| crystal | space group | case | method | result |
|---|---|---|---|---|
| Ni3Mo2N4 | P-1 | neutral N vacancy | ML-r²SCAN | vacancy-induced Δμ_tot 0.022 μ_B |
| zinc metastannate | C2/c | - | ML-r²SCAN | highest zone-centre LO frequency 714 cm-1 |